# ML estimates for real and hypothetical materials (not simulated directly)

Within ML-r²SCAN+rVV10, the (10-1) surface of CuPtSe3 [C2/m] is found to have a workfunction of 5.55 eV. amorphous As16Si6Te78 was studied in ML-r²SCAN+D3 (remark: a learned potential made the glass), where its per-atom formation energy equals 0.11 eV atom⁻¹. Within ML-r²SCAN+rVV10, a neutral missing tellurium atom (VTe) in Cu4 Te4 Ti1 [I-42m] (in the tellurium-rich limit) is found to have an E_f of 3.55 eV. A neutral missing zirconium atom (VZr) in Sn1 Zr3 [Cmcm] (in the zirconium-rich limit) was studied in ML-r²SCAN, where its E_f equals 1.92 eV. Within ML-RPBE, a (010)-oriented Al3 Ni8 Pt4 surface [Cmmm] is found to have an O adsorption energy (RPBE) of 1.03 eV. the Cu(001)/Mo-terminated tungsten carbide-structured MoC(0001) interface was studied in ML-r²SCAN+rVV10 (remark: this method failed a lab check), where its ideal work of separation equals 4.02 J m⁻². Within ML-r²SCAN+rVV10, the Hg–Zn antisite pair in Hg3 S4 Zn1 [P-43m] (charge: 0) is found to have a defect formation energy E_form of a closely spaced antisite pair of 0.02 eV. The (001) surface of Sr5SbTe4 [I4/mmm] was studied in ML-RPBE, where its N adsorption energy (RPBE) equals 1.11 eV.